a-Ta–As–Sb–S (18 at.% Ta, 57 at.% As, 11 at.% Sb and 14 at.% S); ML-r2SCAN+rVV10 (remark: a learned potential made the glass); Young's modulus (Y) 47.2 GPa